Estimates, from a fitted model

# ML-estimated formation enthalpy [eV atom⁻¹]; ML-estimated bulk modulus [GPa]; ML-estimated Young's modulus [GPa]
BaH8Br2O4 (Pbcn) is -1.36, 20.6, 25.3
PtI$_2$ is -0.16, 21.7, 26.9
Cs$_8$Ti$_3$Ni$_2$F$_{24}$ is -3.21, 28.2, 40.0
CsCl$_2$Br is -1.27, 9.0, 11.3
Lu$_2$GeI$_2$ is -1.26, 29.2, 43.0
Li(AgS)$_2$ (I4/mmm) is -0.52, 54, 42.8
Si$_5$Sb$_3$ is 0.03, 57, 85
WO$_2$Cl$_2$ is -1.63, 29.5, 43.1